Machine-learning estimates, not calculations

lanthanum hexaboride (111) deposited on titanium(10-11) was studied in surrogate r²SCAN+rVV10, where its work of interfacial separation equals 3.66 J/m2.
Ti<sub>3</sub>B<sub>4</sub>(001) deposited on dicobalt silicide (100) was studied in surrogate r²SCAN+rVV10, where its work of interfacial separation equals 5.58 J/m2.
Within surrogate r²SCAN+rVV10, barium antimonate (10-11) deposited on gallium fluoride (01-12) is found to have a work of interfacial separation of 0.89 J/m2.
tungsten diboride (0001) deposited on nickel carbide (01-12) was studied in surrogate r²SCAN+rVV10, where its work of interfacial separation equals 5.23 J/m2.